Estimates, from a fitted model

For each compound: ML-estimated band-gap energy [electron volts]; ML-estimated bulk modulus [GPa]
Cs<sub>2</sub>ZnInAgS<sub>4</sub> is 2.91 25.7
Rb<sub>3</sub>AsP<sub>2</sub>S<sub>11</sub> is 2.59 13.8
GaHf<sub>4</sub>O<sub>8</sub> is 4.82 197
Cu<sub>3</sub>PtS<sub>4</sub>N is 1.12 81
CaTmAgTe<sub>3</sub> is 1.42 41.2
Rb0.9Cs0.1Te2O6 is 1.37 106
K<sub>2</sub>Hg<sub>3</sub>Si<sub>0.02</sub>Ge<sub>1.98</sub>Se<sub>8</sub> (Aea2) is 2.03 21.4
OBr<sub>2</sub> is 2.07 11.0
SnNb<sub>1.25</sub>P<sub>0.75</sub>O<sub>6</sub> is 3.03 71
K6Ta0.7Nb3.3S25 is 1.95 19.3
Ag<sub>3.25</sub>Li<sub>0.75</sub>TiSe<sub>4</sub> is 1.58 36.2
S3Mg1.8Cd0.2H10C2O20 is 6.74 31.6
YGdO3 is 5.80 144
GaSb0.92Bi0.08 (F-43m) is 0.49 57
NaLuSe2 is 3.21 43.6
CrH<sub>9</sub>I<sub>3</sub>N<sub>3</sub> is 1.87 15.4
Pd<sub>0.7</sub>Pt<sub>0.3</sub>SiS<sub>3</sub> is 1.67 29.2
CsZn4Al5Te12 is 2.40 26.3
Rb3AsO4 (Imm2) is 4.89 33.4
Cd0.76Zn0.24O is 2.51 150
Al<sub>0.8</sub>Ga<sub>0.2</sub>N is 5.32 204
Li<sub>2</sub>NiHf<sub>3</sub>Se<sub>8</sub> is 0.73 53
Mg<sub>0.98</sub>Zn<sub>0.02</sub>F<sub>2</sub> (P4<sub>2</sub>/mnm) is 12.06 103
Na<sub>2</sub>Ta<sub>4</sub>Mn<sub>4</sub>Se<sub>4</sub>O<sub>33</sub> is 2.79 54
K<sub>0.8</sub>Fe<sub>1.52</sub>Mg<sub>0.08</sub>Se<sub>2</sub> is 0.65 23.2
GdNbS<sub>4</sub> is 1.58 79
Cs<sub>0.6</sub>Rb<sub>1.4</sub>LiVCl<sub>6</sub> is 2.58 18.0
La3ErN4 is 1.34 132
Sn<sub>0.22</sub>Si<sub>0.78</sub>Se<sub>2</sub> is 2.09 18.1
ZnCd<sub>10</sub>Ga<sub>6</sub>S<sub>20</sub> is 2.83 50
K<sub>2</sub>ZrAg<sub>2</sub>S<sub>4</sub> is 2.56 30.1
LiBeVO4 is 3.31 68